ML estimates for real and hypothetical materials:

[ML-r²SCAN] Sr-Ca-Mg-Cu compound SrCa7Mg3Cu3 (P-1): universal anisotropic index = 1.40